Surrogate-model predictions for real and hypothetical materials (not simulated directly):

crystal; symmetry; functional; R at λ = 450 nm [%]
MgGe; No. 194; ML-r2SCAN; 55.7